ML-r2SCAN+rVV10 gives an orthorhombic GeSe (001)/wurtz-stannite Cu2ZnSiS4 (110) junction (remark: this method failed a lab check) a work of separation of 0.4 J/m².

ML-r2SCAN+rVV10 gives a hexagonal Sr (10-10)/hexagonal Si3N4 (10-10) junction (remark: this method failed a lab check) a work of separation of 2.7 J/m².